# ML estimates

With ML-r2SCAN shifted to the HSE06 gap, we obtain for tetragonal AgGaSi2P4 [I-4, No. 82] an estimated blueshift of the absorption onset from the bandgap of 0.552 eV.
Calculations on monoclinic Rb(H2S)(SH) [P21/m, No. 11] with ML-r2SCAN+rVV10 shifted to the HSE06 gap yield an estimated blueshift of the absorption onset from the bandgap of 0.104 eV.
With ML-r2SCAN shifted to the HSE06 gap, we obtain for Ta15MoO40F [C2] an estimated blueshift of the absorption onset from the bandgap of 0.674 eV.
Calculations on Tm3AlO6 [P21/c] with ML-r2SCAN shifted to the HSE06 gap (remark: 4f levels left out) yield an estimated blueshift of the absorption onset from the bandgap of 0.235 eV.
With ML-r2SCAN shifted to the HSE06 gap, we obtain for triclinic BaSrGdBiO6 [P-1, No. 2] an estimated blueshift of the absorption onset from the bandgap of 0.464 eV.
With ML-r2SCAN shifted to the HSE06 gap, we obtain for trigonal La18Zn3Ag2Sn6MoS46 [P3, No. 143] an estimated blueshift of the absorption onset from the bandgap of 0.103 eV.
With ML-r2SCAN+U shifted to the HSE06 gap, we obtain for monoclinic ZnAlF5 (zinc aluminum fluoride) [P21/c, No. 14] an estimated blueshift of the absorption onset from the bandgap of 0.750 eV.
Calculations on orthorhombic FrTlSbF5 [Cmcm, No. 63] with ML-r2SCAN shifted to the HSE06 gap yield an estimated blueshift of the absorption onset from the bandgap of 0.129 eV.
Calculations on orthorhombic ZnMn2F6 (zinc manganese fluoride) [Pmn21, No. 31] with ML-r2SCAN+U shifted to the HSE06 gap yield an estimated blueshift of the absorption onset from the bandgap of 1.157 eV.
Calculations on orthorhombic AlNbO3 (aluminum niobium oxide) [Pnma, No. 62] with ML-r2SCAN+U shifted to the HSE06 gap yield an estimated blueshift of the absorption onset from the bandgap of 0.152 eV.
With ML-r2SCAN+rVV10 shifted to the HSE06 gap, we obtain for monoclinic Ca3BiI3 (calcium bismuth iodide) [P21/m, No. 11] an estimated blueshift of the absorption onset from the bandgap of 0.153 eV.
With ML-r2SCAN shifted to the HSE06 gap, we obtain for tetragonal BaPd2F6 (barium palladium fluoride) [I4/mmm, No. 139] an estimated blueshift of the absorption onset from the bandgap of 0.284 eV.
Calculations on DyVO4 [I41/amd] with ML-r2SCAN shifted to the HSE06 gap (remark: 4f levels left out) yield an estimated blueshift of the absorption onset from the bandgap of 0.375 eV.
With ML-r2SCAN+rVV10 shifted to the HSE06 gap, we obtain for Cs6Rb3AlZn3B3As9 [C2/c] an estimated blueshift of the absorption onset from the bandgap of 0.250 eV.
With ML-r2SCAN+rVV10 shifted to the HSE06 gap, we obtain for triclinic LiPaH2ICl7 [P-1, No. 2] an estimated blueshift of the absorption onset from the bandgap of 0.183 eV.
With ML-r2SCAN shifted to the HSE06 gap, we obtain for CuRbSe4 [I41/amd] an estimated blueshift of the absorption onset from the bandgap of 0.123 eV.
Calculations on orthorhombic LiZn2CoMn2O8 [C2221, No. 20] with ML-r2SCAN+U shifted to the HSE06 gap yield an estimated blueshift of the absorption onset from the bandgap of 0.236 eV.
Calculations on CsBa2Sr2F9 [R3m] with ML-r2SCAN+U shifted to the HSE06 gap yield an estimated blueshift of the absorption onset from the bandgap of 0.164 eV.
With ML-r2SCAN+rVV10 shifted to the HSE06 gap, we obtain for monoclinic C11H10N2O2 [P21, No. 4] an estimated blueshift of the absorption onset from the bandgap of 0.057 eV.
With ML-r2SCAN shifted to the HSE06 gap, we obtain for orthorhombic magnesium dioxide [Pna21, No. 33] an estimated blueshift of the absorption onset from the bandgap of 0.121 eV.
With ML-r2SCAN shifted to the HSE06 gap, we obtain for NaScS2 [R-3m] an estimated blueshift of the absorption onset from the bandgap of 0.978 eV.
Calculations on tetragonal LiAl3P2Se2 [P-4m2, No. 115] with ML-r2SCAN shifted to the HSE06 gap yield an estimated blueshift of the absorption onset from the bandgap of 1.081 eV.
With ML-r2SCAN+rVV10 shifted to the HSE06 gap, we obtain for ZnBe3Se4 [P3m1] an estimated blueshift of the absorption onset from the bandgap of 0.871 eV.
With ML-r2SCAN shifted to the HSE06 gap, we obtain for tetragonal Cs2SbTe2Rh [I-42m, No. 121] an estimated blueshift of the absorption onset from the bandgap of 0.291 eV.